{"formula": "HgCdTe2 (100) [zincblende (110)]/Sr2Si (100) stack", "xc": "ML-r2SCAN+rVV10 with HSE06 band edges", "VBM of HgCdTe2 relative to Sr2Si [eV]": -0.55}
{"formula": "cubic GeTe (100)/CaTe (100) stack", "xc": "ML-r2SCAN+rVV10 with HSE06 band edges", "VBM of GeTe relative to CaTe [eV]": 0.98}
{"formula": "CaGa2As2 (10-14)/WS2 (0001) stack", "xc": "ML-r2SCAN+rVV10 with HSE06 band edges", "VBM of CaGa2As2 relative to WS2 [eV]": 1.65}
{"formula": "Ca4As2O (001)/BaSrTi2O6 (100) [perovskite (110)] stack", "xc": "ML-r2SCAN+rVV10 with HSE06 band edges", "VBM of Ca4As2O relative to BaSrTi2O6 [eV]": 3.03}
{"formula": "P42/mnm TiO2(110) on Pmn21 Cu2MgSiSe4(010)", "xc": "ML-r2SCAN+rVV10 with HSE06 band edges", "VBM of TiO2 relative to Cu2MgSiSe4 [eV]": -2.32}
{"formula": "AlInAs2 (112) [zincblende (110)]/rhombohedral InSe (0001) stack", "xc": "ML-r2SCAN+rVV10 with HSE06 band edges", "VBM of AlInAs2 relative to InSe [eV]": 0.38}
{"formula": "SrO (100)/SnSe (100) (Pnma) stack", "xc": "ML-r2SCAN+rVV10 with HSE06 band edges", "VBM of SrO relative to SnSe [eV]": -1.85}
{"formula": "RbI (100)/MoO3 (100) stack", "xc": "ML-r2SCAN+rVV10 with HSE06 band edges", "VBM of RbI relative to MoO3 [eV]": 2.72}
{"formula": "LaScO3 (100)/PbThO3 (100) (Pbam) stack", "xc": "ML-r2SCAN+rVV10 with HSE06 band edges", "VBM of LaScO3 relative to PbThO3 [eV]": -1.53}
{"formula": "Si (110)/GaAs (100) stack, coincidence cell 2", "xc": "ML-r2SCAN+rVV10 with HSE06 band edges", "VBM of Si relative to GaAs [eV]": -0.07}
{"formula": "NaCl (100)/Mg3Sb2 (0001) stack", "xc": "ML-r2SCAN+rVV10 with HSE06 band edges", "VBM of NaCl relative to Mg3Sb2 [eV]": -5.03}
{"formula": "Aea2 Si2CN4(100) on Pnma SrCaSi(001)", "xc": "ML-r2SCAN+rVV10 with HSE06 band edges", "VBM of Si2CN4 relative to SrCaSi [eV]": -3.12}
{"formula": "hexagonal GaN (11-20)/LaN (100) stack", "xc": "ML-r2SCAN+rVV10 with HSE06 band edges", "VBM of GaN relative to LaN [eV]": -0.47}
{"formula": "Na2Se (111)/tetragonal PbTiO3 (100) stack", "xc": "ML-r2SCAN+rVV10 with HSE06 band edges", "VBM of Na2Se relative to PbTiO3 [eV]": 0.91}
{"formula": "trigonal La2O3 (0001)/Na3P (0001) stack", "xc": "ML-r2SCAN+rVV10 with HSE06 band edges", "VBM of La2O3 relative to Na3P [eV]": -2.65}
{"formula": "I4/mcm AgAuF4(110) on Pm-3m Mg3NF3(100)", "xc": "ML-r2SCAN+rVV10 with HSE06 band edges", "VBM of AgAuF4 relative to Mg3NF3 [eV]": -0.33}